ML estimates for known or invented materials (not calculations)

ML-r²SCAN with HSE06 band edges run on VSi2 on GaN(10-10) (remark: this method failed a lab check) finished: Ec − EF at the interface = 0.66 eV
ML-r2SCAN meta-GGA run on Ba4Sr9Bi2Au8 [Fmmm] finished: resistivity ρ at 300 K = 96 μΩ cm
ML-r²SCAN with hybrid band edges run on a-Si0.6Hf0.4O2 in contact with GaN (remark: a learned potential made the glass; this method failed a lab check) finished: conduction band offset (barrier for electrons) = 3.21 eV
ML-r2SCAN meta-GGA run on Mg3BiSc8 [P3m1] finished: bulk modulus = 54 GPa
ML-r²SCAN with HSE06 band edges run on ScSbSe [P213], Se-site As (remark: further charges may be stable) finished: (0/-) CTL above the VBM = 0.00 eV
ML-r2SCAN meta-GGA run on crystalline HfWC2 on top of a-HfSiO4, with 4.5 O/nm² at the interface (remark: a learned potential made the glass; this method failed a lab check) finished: effective work function (EWF) = 4.15 eV
ML-r2SCAN meta-GGA run on Sc6Zr2O(010) surface [C2/m] finished: vacuum work function = 3.33 eV
ML-r²SCAN with HSE06 band edges run on NiSi–SiGe(110) interface (remark: this method failed a lab check) finished: Ec − EF at the interface = 0.70 eV
ML-r²SCAN+rVV10 run on CaHAgO4·2H2O [Cc] (remark: without LO-TO splitting) finished: top zone-centre optical mode = 3608 1/cm
ML-r²SCAN+rVV10 run on KTl(SH)2 [I4/m] finished: estimated band gap = 2.35 eV
ML-r²SCAN+rVV10 with HSE06 band edges run on orthorhombic Cu3Sn(001) on top of chalcopyrite MgGeP2(001) (remark: this method failed a lab check) finished: Ec − EF at the interface = 1.23 eV
ML-r2SCAN meta-GGA run on La2Sn5–GaP(110) interface finished: interfacial energy = 0.33 J/m^2
ML-HSE06 hybrid DFT run on Ce4OTe3BrF3 [Cm] finished: estimated band gap = 1.92 eV
ML-r²SCAN with hybrid band edges run on a-Mg0.9Ga0.1O1.05 in contact with 1L-WS2 (remark: a learned potential made the glass; this method failed a lab check) finished: conduction band offset (barrier for electrons) = 2.41 eV
ML-r²SCAN with HSE06's shift run on amorphous Si44Zr33La23 oxide (remark: a learned potential made the glass; this method failed a lab check) finished: estimated E_Tauc = 5.70 eV
ML-r2SCAN meta-GGA run on Ca2Sb2O7 [Imma] finished: modulus of elasticity in shear = 96 GPa
ML-r2SCAN meta-GGA run on Al [Fm-3m], dilute Mo solute finished: enthalpy of solution from the pure element = -0.88 eV
ML-r2SCAN meta-GGA run on a-Ti27La3.8Al3.8O65.4 (remark: a learned potential made the glass) finished: static relative permittivity = 27.6
ML-r²SCAN+rVV10 run on ZrSiTe/1L-GaS finished: energy per unit area to separate the interface into unrelaxed slabs = 0.24 J/m^2
ML-r²SCAN+rVV10 run on Ca2OSe(010) surface [Pmmn] finished: ionization potential = 4.13 eV
ML-optB86b-vdW run on AsTeSe4(001) surface [P2/m] finished: specific surface energy = 0.16 J/m^2
ML-r²SCAN+rVV10 with HSE06 band edges run on PdBi2/1L-BiOCl (remark: this method failed a lab check) finished: Ec − EF at the interface = -0.34 eV
ML-r²SCAN with hybrid band edges run on a-Si0.7Hf0.3O2 in contact with 1L-MoTe2 (remark: a learned potential made the glass; this method failed a lab check) finished: conduction band offset (barrier for electrons) = 2.16 eV
ML-r²SCAN+rVV10 run on film of cubic CuBr(110) on ε-Cu15Si4(110) (remark: this method failed a lab check) finished: work per unit area to separate the interface into two free surfaces = 1.17 J/m^2
ML-HSE06 hybrid DFT run on C5H12AlN [P21/c] finished: estimated band gap = 6.02 eV
ML-r²SCAN with hybrid band edges run on a-Sc0.7Tb0.3O1.5 in contact with 1L-MoTe2 (remark: a learned potential made the glass; this method failed a lab check; 4f levels left out) finished: conduction band offset (barrier for electrons) = 2.59 eV
ML-r2SCAN meta-GGA run on silver (Ag) [P63/mmc], Ba at infinite dilution finished: enthalpy of solution from the pure element = 0.87 eV
ML-RPBE run on W3Fe3N [Fd-3m], (100) surface finished: RPBE adsorption energy of N = -1.62 eV
ML-r²SCAN+rVV10 run on Ag2MgGeS4 [I-4] finished: hole effective mass = 1.53 mₑ
ML-r²SCAN+rVV10 run on amorphous S20Ge34Se46 (remark: a learned potential made the glass) finished: energy of formation = -0.20 eV atom⁻¹
ML-r2SCAN meta-GGA run on a-Si24.5Al15O38.1N22.4 (remark: a learned potential made the glass) finished: ΔEf = -2.21 eV atom⁻¹
ML-r²SCAN+rVV10 run on Ta(110)/SrO-terminated SrTiO3(001) (remark: this method failed a lab check) finished: reversible work per unit area to separate the interface into two free surfaces = 1.41 J/m^2